Properties predicted by machine learning:

Nb (100)/1L-Bi2Se3 contact by ML-r²SCAN+rVV10 → unrelaxed separation energy per unit area 5.60 J m-2